Neither calculated nor measured, every value below is a machine-learned model's estimate of what the named method would find. Some random noise has been added.

At the ML-r²SCAN level, the dopant segregation energy (best interface site relative to the semiconductor interior, negative if the interface is preferred) for gallium at a site normally held by Si at the interface of Mo3Ga (relaxed from COD 4003990) on silicon(111) (remark: an idealized interface) is -0.80 eV.
Going by ML-HSE06, the binding energy of the complex (neutral defects, positive = bound) for a Fe–H defect pair (Fe_Si–Hᵢ) in zinc-blende SiGe (an ordered alloy) should be 2.32 eV.
For titanium nitride (001) deposited over zirconium impurities at 8.2e14 cm⁻² on hafnium oxide (111) (baddeleyite structure) (remark: not checked against measurements), the work of separation expected from ML-r²SCAN is 1.4 J m⁻².
The short answer is that the ML-r²SCAN segregation energy (energy change on moving the dopant from inside the semiconductor to its most stable interface site) for the hydrogen interstitial at the buried interface of titanium aluminide-covered silicon(001) (remark: an idealized interface) is -1.2 eV.
For F on Se's site next to Mo on Zn's site in zinc-blende ZnSe (F-43m), ML-HSE06 gives the binding energy of the complex (neutral pair from neutral constituents, positive = bound) as about 0.3 eV.
Using ML-r²SCAN, we find that the segregation energy per dopant atom for sulfur on a host lattice site located at the SiGe(001)/vanadium disilicide boundary (remark: an idealized interface) is -2.4 eV.
We report the ML-HSE06 complex binding energy (neutral pair from neutral constituents, energy released on pairing) for a nearest-neighbor Ta(Si)–Au(i) pair in zirconium silicate (No. 141) as 3.3 eV.
In the ML-r²SCAN description of one copper atom in an interstitial position at the boundary between SiGe(001) and a film of Hf0.9Si0.1O1.45N0.36 (remark: an idealized interface; a learned potential made the glass), the segregation energy (negative when the best interface site is more stable than a site inside the semiconductor) is -0.4 eV.
The pair binding energy for neutral pair from neutral constituents (> 0 is attractive) that ML-HSE06 assigns to an arsenic–bismuth defect pair (As_Ga–Bi_O) in beta-Ga2O3 (C2/m) is 1.4 eV.
For the binding energy (positive if they attract) (between neutral defects) of Fe on Ge's site next to interstitial N in diamond-cubic Ge (Fd-3m), ML-HSE06 yields 2.19 eV.
ML-r²SCAN | an interface between Hf5Si3 (Mn5Si3 type) and SiGe(110) containing one hafnium atom in an interstitial position (remark: an idealized interface) | dopant segregation energy (best interface site relative to the semiconductor interior, negative if the interface is preferred) | -2.4 eV
Modelling a monovacancy with one Te substituted in its first shell in diamond-cubic germanium (Fd-3m, #227) after capturing one aluminum atom in an interstitial position (remark: all defects neutral) with ML-HSE06, one finds that the incremental interstitial binding energy is 4.32 eV.
For Ba on Si's site next to Cu on Si's site in zinc-blende SiGe (F-43m, an ordered alloy), the complex binding energy (positive = bound) for neutral defects expected from ML-HSE06 is about 0.97 eV.
The table lists the ML-HSE06 pairing energy for neutral defects (energy cost of separating the pair) for the Al_i-H_i complex in AlN as about 1.3 eV.
According to ML-HSE06, the defect binding energy (pair and separate parts all uncharged, positive means bound) for an adsorbed tantalum atom taken up by a single S vacancy in molybdenum disulfide monolayer equals 2.2 eV.
Turning to substitutional boron on the Si site at the buried interface of gadolinium-covered SiGe(110) (remark: an idealized interface), the ML-r²SCAN dopant segregation energy (positive if the dopant prefers the semiconductor interior to every interface site) amounts to -0.4 eV.
The ML-HSE06 number for the E_bind (neutral defects, > 0 is attractive) of a Zr(Si)-Znᵢ pair in zincblende SiGe (atomically ordered alloy) is 2.96 eV.
